ML-r2SCAN with HSE06's shift predicts that amorphous Nb66Ti19Ta15 oxide (remark: a learned potential made the glass; this method failed a lab check) has an estimated Tauc optical gap of 4.15 eV. ML-r2SCAN with HSE06's shift predicts that a-Hf-Al-O-N (cation ratio Hf:Al = 75:25, N/(N+O) = 0.08) (remark: a learned potential made the glass; this method failed a lab check) has an estimated Tauc optical gap of 4.63 eV. ML-r2SCAN with HSE06's shift gives amorphous Sb34Se33Te33 (remark: a learned potential made the glass; this method failed a lab check) an estimated Tauc optical gap of 0.79 eV. ML-r2SCAN with HSE06's shift gives a-Si-Mg-O-N (cation ratio Si:Mg = 63:37, N/(N+O) = 0.14) (remark: a learned potential made the glass; this method failed a lab check) an estimated Tauc optical gap of 5.68 eV. ML-r2SCAN with HSE06's shift gives amorphous Zr57Y43 oxide (remark: a learned potential made the glass; this method failed a lab check) an estimated Tauc optical gap of 5.21 eV. ML-r2SCAN with HSE06's shift predicts that a-In–Ge–Te–Se (7 at.% In, 28 at.% Ge, 29 at.% Te and 36 at.% Se) (remark: a learned potential made the glass; this method failed a lab check) has an estimated Tauc optical gap of 0.88 eV. ML-r2SCAN with HSE06's shift predicts that a-Ge–As–Te (3 at.% Ge, 17 at.% As and 80 at.% Te) (remark: a learned potential made the glass; this method failed a lab check) has an estimated Tauc optical gap of 0.59 eV. ML-r2SCAN with HSE06's shift predicts that a-SiCaYOx (Si:Ca:Y = 72:20:8) (remark: a learned potential made the glass; this method failed a lab check) has an estimated Tauc optical gap of 6.67 eV. ML-r2SCAN with HSE06's shift gives a-Bi-Si-O-N (cation ratio Bi:Si = 54:46, N/(N+O) = 0.2) (remark: a learned potential made the glass; this method failed a lab check) an estimated Tauc optical gap of 3.35 eV. ML-r2SCAN with HSE06's shift predicts that a-Ti–Sb–Se (5 at.% Ti, 7 at.% Sb and 88 at.% Se) (remark: a learned potential made the glass; this method failed a lab check) has an estimated Tauc optical gap of 1.32 eV. ML-r2SCAN with HSE06's shift gives a-HfLaTaOx (Hf:La:Ta = 69:21:10) (remark: a learned potential made the glass; this method failed a lab check) an estimated Tauc optical gap of 5.23 eV. ML-r2SCAN with HSE06's shift predicts that a-Nb–Ga–Ge–Se (7 at.% Nb, 5 at.% Ga, 63 at.% Ge and 25 at.% Se) (remark: a learned potential made the glass; this method failed a lab check) has an estimated Tauc optical gap of 0.65 eV. ML-r2SCAN with HSE06's shift gives a-TiLuBOx (Ti:Lu:B = 50:40:10) (remark: a learned potential made the glass; this method failed a lab check) an estimated Tauc optical gap of 4.27 eV. ML-r2SCAN with HSE06's shift predicts that a-Ti-B-Li-O-N (cation ratio Ti:B:Li = 46:29:25, N/(N+O) = 0.33) (remark: a learned potential made the glass; this method failed a lab check) has an estimated Tauc optical gap of 3.42 eV. ML-r2SCAN with HSE06's shift gives a-Nb–In–Te (47 at.% Nb, 13 at.% In and 40 at.% Te) (remark: a learned potential made the glass; this method failed a lab check) an estimated Tauc optical gap of 1.62 eV. ML-r2SCAN with HSE06's shift gives a-TaHfAlOx (Ta:Hf:Al = 51:24:25) (remark: a learned potential made the glass; this method failed a lab check) an estimated Tauc optical gap of 4.86 eV.